Neural-network predictions for real and hypothetical materials:

HfSn on CdS(0001) by ML-r²SCAN with HSE06 band edges (remark: this method failed a lab check) -> n-type SBH -0.25 eV
Pd2As on Si(001), with segregated Ge by ML-r²SCAN with HSE06 band edges (remark: this method failed a lab check) -> n-type SBH 0.60 eV
Ga2AsP(110) covered by Hf5Si3 by ML-r²SCAN with HSE06 band edges (remark: this method failed a lab check) -> n-type SBH 0.91 eV
Ge(001) covered by Hf2Pd by ML-r²SCAN with HSE06 band edges (remark: this method failed a lab check) -> n-type SBH 0.44 eV